Surrogate-model predictions for real and hypothetical materials (not calculations):

## BiFeIn₂O₆ (R3, No. 146)
ML-r2SCAN+U and HSE06 results
strongest infrared line: 306 cm-1

## CaPtO₃ (Cmcm, No. 63)
ML-r2SCAN meta-GGA results
strongest infrared line: 505 cm-1

## TlIn5S8 (Cm)
ML-r2SCAN+rVV10 and r2SCAN results
strongest infrared line: 194 cm-1

## Sr₃AlRhO₆ (R-3c, No. 167)
ML-r2SCAN meta-GGA results
strongest infrared line: 497 cm-1

## BiIn₃Te₆ (P3m1, No. 156)
ML-r2SCAN+rVV10 and r2SCAN results
strongest infrared line: 93 cm-1

## V₂Ag₄WO₁₀ (Pc, No. 7)
ML-r2SCAN meta-GGA results
strongest infrared line: 748 cm-1

## NiCoCrO₄ (P4₁, No. 76)
ML-r2SCAN+U and HSE06 results
strongest infrared line: 516 cm-1

## AgFe(SO₄)₂ (C2/m, No. 12)
ML-r2SCAN+U and HSE06 results
strongest infrared line: 1006 cm-1

## KAcS₂ (R-3m, No. 166)
ML-r2SCAN+rVV10 and r2SCAN results
strongest infrared line: 166 cm-1

## Sr₂Ge₃S₈ (C2/m, No. 12)
ML-r2SCAN meta-GGA results
strongest infrared line: 273 cm-1

## GaSiNi2F11 (R-3)
ML-r2SCAN+U and HSE06 results
strongest infrared line: 646 cm-1

## Er₃Tm₅O₁₂ (P1, No. 1)
ML-r2SCAN and HSE06 results
strongest infrared line: 314 cm-1